Estimated by a model fitted to DFT

1. P63/mmc Tm(0001) on Fm-3m SrSe(100): ML-estimated r²SCAN+rVV10 (remark: this method failed a lab check: work of separation) work of separation (WoS) 1.01 J/m²
2. P42/nmc HfO2(101) on P-3m1 La2O2Se(0001): ML-estimated r²SCAN+rVV10 work of separation (WoS) 1.64 J/m²
3. Pm$\bar{3}$m NiAl(110) on a P6/mmm NdGa$_{2}$(0001) substrate: ML-estimated r²SCAN+rVV10 work of separation (WoS) 2.69 J/m²
4. Im-3m Mo(111) on Im-3m V(110): ML-estimated r²SCAN+rVV10 work of separation (WoS) 4.91 J/m²
5. P42/mnm ZnSb2O6(100) on Fm-3m RbCl(100): ML-estimated r²SCAN+rVV10 work of separation (WoS) 0.41 J/m²
6. Fm$\bar{3}$m Ni(100) on a Fm$\bar{3}$m Na$_{2}$S(110) substrate: ML-estimated r²SCAN+rVV10 (remark: this method failed a lab check: work of separation) work of separation (WoS) 1.36 J/m²
7. P$\bar{3}$m1 CaMg$_{2}$N$_{2}$(0001) on a P2$_{1}$3 FeSi(110) substrate: ML-estimated r²SCAN+rVV10 work of separation (WoS) 1.96 J/m²
8. Al$_{3}$Sc(111)/Si-ended Mo$_{5}$Si$_{3}$(110) (W5Si3 structure): ML-estimated r²SCAN+rVV10 (remark: this method has passed no lab check, and failed one on pairs that react) interfacial cleavage energy 2.42 J/m²